Approximate values: calculated results with some random noise added.

Approximate HSE06 hybrid DFT predicts the partitioning energy (bulk Ge minus bulk Si) for the Ge/Si(001) heterojunction with Cu incorporated interstitially at the interface (1.69×10¹⁴ cm⁻²) (remark: another sort of site lies lower) to be about 0.32 eV.
Checked the approximate r2SCAN meta-GGA energy at the substitutional site in the third Si atomic layer relative to the main interface site for Bi in place of Ge or Si at the interface of Si0.75Ge0.25 on Si(001) (1.69×10¹⁴ per cm²) (remark: the alloy is an ordered stand-in) and got about 0.02 eV.
For the 3D migration energy E_m (upper bound) of interstitial Hf diffusion in wurtzite beryllium monoxide (+2 charge state), approximate r2SCAN meta-GGA yields about 2.48 eV.
The (+1/0) level relative to the valence band maximum that approximate r2SCAN meta-GGA assigns to Cl on S's site next to Mo on W's site in 2H-WS2 (P63/mmc) is 0.93 eV.
The approximate HSE06 hybrid DFT data give the barrier to migration along the (0 0 1) plane for Cu migration by the interstitial mechanism in WSe2 (P63/mmc, bulk 2H, charge +1) as about 0.66 eV.
The approximate r2SCAN meta-GGA metastable (-4/-5) level relative to the valence band maximum for a substitutional Ta impurity at the Hf site complexed with a substitutional C impurity at the O site in hafnium zirconate (HfZrO₄) (Pc, ordered alloy) (remark: some electrons of C_O–Ta_Hf(-5) may be the host's own) is 4.1 eV.
Within the approximate r2SCAN meta-GGA approximation, the 3D migration barrier for vanadium migration by the interstitial mechanism in GaP (F-43m, zinc-blende, charge 0, unpaired electrons: 5) takes the value 0.8 eV.
Method: approximate HSE06 hybrid DFT; property: E_b (energy cost of separating the pair) for neutral defects; structure: B on C's site next to Sc on Si's site in 4H-SiC (P63mc) (remark: B_C–Sc_Si can rearrange into a lower defect); value: about 1.50 eV.
Using approximate HSE06 hybrid DFT, we find that the (+1/0) level's depth below the conduction band minimum for a vacant Sc site complexed with a substitutional Mg impurity at the Sc site in cubic scandium sesquioxide (Ia3̄) (remark: Mg_Sc–v_Sc(+1) can rearrange into a lower defect; the host may rearrange around Mg_Sc–v_Sc(+1)) is about 4.69 eV.
